Estimated by a model fitted to DFT

* Al2O3 [R-3c], W hopping via vacancies, corundum, on Al's site, paired with a vacancy of Al, charge 0: ML-predicted r2SCAN activation energy for migration 2.98 eV
* monoclinic ZrO2 [P21/c], S on O's site next to Si on Zr's site: surrogate HSE06 (remark: shallow levels aren't counted) thermodynamic charge transition level (+4/+2) from the valence band 1.81 eV
* c-Si, nearest-neighbor pair of Cl substituting for Si and an Ag_Si substitution: estimated HSE06 binding energy (positive if they attract) (Ag_Si(-1) + Cl_Si(0) → Ag_Si–Cl_Si(-1)) 2.72 eV
* polar orthorhombic HfO2 [Pca21], K on Hf's site next to Lu on Hf's site: ML-HSE06 binding energy, neutral complex from neutral partners 0.75 eV